Estimates, from a fitted model

For each compound: ML-estimated highest phonon frequency [cm⁻¹]; ML-estimated thermal conductivity κ [W/(m K)]; ML-estimated Debye temperature [K]; ML-estimated enthalpy of formation [eV/atom]
ReRb2H9, 2013 1.65 200 -0.24
NaBi2GaO5, 712 1.67 280 -1.61
In2TeO2, 513 4.69 230 -1.36
TeAgGe, 193 6.2 180 -0.08
RbSi3NbO9, 1156 2.24 480 -2.98
FeAsSe3, 313 3.13 200 -0.27
Sc5Si2Ge2, 375 7.6 440 -0.92
Ga2Mg2CaN4, 742 4.72 570 -0.88